crystal  space group  system  functional  remark  result
C7H6ClNO5  P21  interstitial Cl  ML-HSE06  further charges may be stable  transition level above valence band (+1/0) 1.42 eV
magnesium cadmium telluride (MgCd4Te5)  #160  -  ML-r2SCAN+rVV10  without LO-TO splitting  highest zone-center phonon 267 cm-1
As2Ge2S7  #7  -  ML-r²SCAN  -  shear modulus 6.4 GPa
Re(0001) on LaAlO3(11−20) (rhombohedral perovskite structure)  -  -  ML-r2SCAN+rVV10 with HSE06 band edges  -  electron barrier 1.56 eV
melt-quenched amorphous Mg0.52Ti0.48Ox  -  -  ML-r2SCAN+rVV10  a learned potential made the glass  formation energy -3.17 eV/atom
I in the Rh matrix (T = 700 K)  -  -  ML-r²SCAN  -  free energy of segregation to grain boundaries -1.30 eV
yttrium iron scandium oxide (YFeSc2O6)  #4  (101) surface  ML-r2SCAN+U+rVV10  -  surface energy 1.59 J/m2
Ca2LaMoNO5(100) surface  #36  from the bulk band edges  ML-HSE06  -  ionization potential 6.13 eV
cesium platinum sulfide (Cs4PtS)  #198  -  ML-r2SCANh  without LO-TO splitting  highest zone-center phonon 182 cm-1
calcium lanthanum silver telluride (CaLaAgTe3)  #11  Y-on-Ca substitution  ML-DD-RSH-CAM  further charges may be stable  transition level above valence band (+1/0) 1.38 eV
monolayer SnSe on Sn(101)  -  -  ML-r2SCAN+rVV10  -  unrelaxed work of separation 0.54 J/m²
RuAsP  P2/m  -  ML-r2SCAN, quasi-harmonic to first order  -  mean linear thermal expansion at 300 K by r2SCAN 6.2 10⁻⁶/K
bilayer TaNbS4  -  -  ML-r2SCAN+rVV10  this method failed a lab check  work of separation 0.368 J/m²
mercury iodide (Hg5I2)  #12  -  ML-HSE06  -  estimated band gap 0.34 eV
melt-quenched amorphous Si0.7Ta0.3Ox  -  -  ML-r2SCAN+rVV10  a learned potential made the glass  formation energy -2.98 eV/atom
CuGa3 intermetallic  #221  (221) surface  ML-PBEsol  -  surface energy 0.60 J/m2
CoPdSn4 intermetallic  #123  pair of Pd_Sn and Sn_Pd antisite defects, charge: 0  ML-r²SCAN  -  energy to exchange two nearby atoms 1.62 eV
Ba2Li7PdPt4 intermetallic  #7  -  ML-r2SCAN, quasi-harmonic to first order  -  mean linear thermal expansion at 300 K by r2SCAN 18.3 10⁻⁶/K
magnesium aluminum oxide (MgAlO4)  #13  Mg hopping between interstitial positions, ion charge: 2, path: the easiest  ML-HSE06 on a learned potential's paths  -  migration barrier 0.60 eV
indium(III) fluoride  #62  -  ML-r²SCAN  -  electron effective mass 0.47 m_e
Zn5Se4S  Imm2  -  ML-r2SCAN+rVV10  -  electron effective mass 0.150 m_e
MgO(100) deposited on Bi2O2Se(103), fit 3  -  -  ML-r2SCAN+rVV10 with HSE06 band edges  -  valence offset (film less substrate) -1.35 eV
HoMg(110)/BaAgSb(0001) interface, fit 2  -  -  ML-r2SCAN+rVV10 with HSE06 band edges  this method failed a lab check; 4f levels left out  electron barrier 0.78 eV
scandium magnesium nitride (Sc3Mg3N)  #227  -  ML-r²SCAN  -  resistivity at 300 K 82 μΩ cm